Ba1 Mn1 O4 Sr1 (space group I4mm, No. 107) was studied in ML-r2SCAN+U, where its G-modulus equals 69 GPa.

Within ML-r2SCAN+U, Mo1 O6 Sr2 Ta1 (space group P-1, No. 2) is found to have a ΔH_f of -3.09 eV/atom.

Within ML-r2SCAN+rVV10, Si-Zr-O-N glass (cation ratio Si:Zr = 94:6, N/(N+O) = 0.18) (remark: a learned potential made the glass) is found to have a ρ of 2.55 g/cm^3.

Within ML-r2SCAN+rVV10, K7 Te10 (space group R32, No. 155) is found to have a static ε_r of 11.4.